ML-r²SCAN + SOC predicts that ordered BaTe₀.₇₅Se₀.₂₅ [P2/c, No. 13] has a spin-splitting strength α in the conduction band of 0.0000 eV Å.

ML-r²SCAN + SOC predicts that Tl₃PbCd₂F₉ [P3̄m1, No. 164] has a spin-splitting strength α in the conduction band of 0.0000 eV Å.

ML-r²SCAN + SOC gives K₂AgPS₄ [P1̄, No. 2] a spin-splitting strength α in the conduction band of 0.0000 eV Å.

ML-r²SCAN + SOC predicts that Rb₁₈SeBr₁₆Cl₆ [C2/m, No. 12] has a spin-splitting strength α in the conduction band of 0.0000 eV Å.

ML-r²SCAN + SOC predicts that Cs2Na2HgAs2 [R-3m] has a spin-splitting strength α in the conduction band of 0.0000 eV Å.

ML-r²SCAN + SOC predicts that Rb₃In(IO₃)₆ [P1̄, No. 2] has a spin-splitting strength α in the conduction band of 0.0000 eV Å.

ML-r²SCAN + SOC gives RaHfN₂ [Cmce, No. 64] a spin-splitting strength α in the conduction band of 0.0000 eV Å.

ML-r²SCAN + SOC gives Sr₃HfNi₄O₁₂ [C2, No. 5] a spin-splitting strength α in the conduction band of 0.0674 eV Å.

ML-r²SCAN + SOC predicts that TlHg₃Sb₂Br₃ [Pbcm, No. 57] has a spin-splitting strength α in the conduction band of 0.0000 eV Å.

ML-r²SCAN + SOC gives RbKSe [Pnma, No. 62] a spin-splitting strength α in the conduction band of 0.0000 eV Å.

ML-r²SCAN + SOC predicts that beta-barium hexafluorozirconate has a spin-splitting strength α in the conduction band of 0.0000 eV Å.

ML-r²SCAN + SOC predicts that Sc₂GeS₅ [P2₁/m, No. 11] has a spin-splitting strength α in the conduction band of 0.0000 eV Å.